- TaCo3Ga2 (space group P4/mmm, no. 123): ML-DFT (r2SCAN) modulus of rigidity 97 GPa
- single-layer HfSe2 on a TiN(100) electrode: ML-r2SCAN+rVV10 with HSE06 band edges (remark: this method failed a lab check) electron barrier height 0.1 eV
- LaAgOTe (space group P4/nmm, no. 129): ML-r2SCAN+rVV10 formation enthalpy -2.1 eV per atom
- Hf2Ti3Nb4Zn6Fe21 (space group R3m, no. 160): ML-DFT (r2SCAN) predicted band gap 0.0 eV